Please note that all values here are machine-learned estimates of the indicated method's results, not actual calculations or measurements. Some random noise has been added.

In the ML-estimated HSE06 description of the Te_O substitutional defect in the first coordination shell of a single Zr atom replacing Mg in rock-salt MgO, the pair stabilization energy (energy saved by combining two neutral defects into a neutral complex) is -0.44 eV.
ML-estimated HSE06 | a pair of adjacent defects in rutile TiO2 comprising the Au_i defect and the O vacancy | neutral binding energy (referenced to the two isolated neutral defects, positive if pairing is favoured) | about 3.66 eV
ML-estimated HSE06 puts the binding energy (neutral pair relative to its separate neutral parts, positive if bound) for a single O interstitial in the first coordination shell of a single As atom replacing W in WSe2 (P63/mmc) at 0.3 eV.
Using ML-estimated HSE06, we find that the binding energy (drop in energy from two distant neutral defects to one neutral pair) for one Al atom in place of a host Sr atom and substitutional Ni on the Ti site in adjacent positions in the tetragonal SrTiO3 lattice is 3.5 eV.
The ML-estimated HSE06 functional places the defect binding energy (pair and separate parts all uncharged, positive means bound) for the product of an interstitial Mn atom falling into the V_C defect in 4H-SiC at 4.2 eV.
For a vacancy left by a missing O atom next to an extra Mo atom between lattice sites in In2O3, the defect-pair binding energy (all species neutral, positive for attraction) at the ML-estimated HSE06 level of theory is 0.4 eV.
Note that the ML-estimated HSE06 neutral-state binding energy for the Se_O substitutional defect and the Se_O substitutional defect in adjacent positions in the rutile TiO2 lattice is about 1.5 eV.
When the 1NN complex of one C atom in place of a host Si atom with a single O vacancy in ZrSiO4 is treated with ML-estimated HSE06, the pair dissociation energy (energy needed to split the neutral pair into isolated neutral defects) is 2.07 eV.
Using ML-estimated HSE06, we find that the pairwise binding energy for the Cl_N substitutional defect directly beside O at a site normally held by N in wurtzite AlN (remark: all defects neutral) is 1.3 eV.
